Within ML-HSEsol, Sr6Ca2Te3SeO4 (Cmc2_1) is found to have a static dielectric constant of 12.4.
Li2ZnSiTe4 (I-4) was studied in ML-r2SCAN and r2SCAN+rVV10, where its static dielectric constant equals 8.5.
Within ML-r2SCAN meta-GGA, Mg2AlBO4F2 (Pnma) is found to have a static dielectric constant of 6.8.
Within ML-r2SCAN meta-GGA, La2SeS2 (P-3m1) is found to have a static dielectric constant of 16.9.
Within ML-r2SCAN meta-GGA, Sr3Zn3Te2O12 (Ia-3d) is found to have a static dielectric constant of 9.8.
CdInGaSnAs4 (C2/c) was studied in ML-r2SCAN and r2SCAN+rVV10, where its static dielectric constant equals 17.1.
Within ML-r2SCAN0, Sr4La2Ge2O11 (P4_2/mcm) is found to have a static dielectric constant of 17.7.
Within ML-r2SCAN, with HSE06's ε∞, Mg6Ti3NiP2O18 (P21/c) is found to have a static dielectric constant of 12.8.